Rough figures, taken from calculations and perturbed at random

## baddeleyite-type hafnium(IV) oxide, Sc-La pair (ScHf–LaHf)
approximate hybrid DFT (HSE06) results
association energy (positive = bound) for La_Hf^-1 + Sc_Hf^-1 ⇌ (La_Hf–Sc_Hf)^-2: 0.07 eV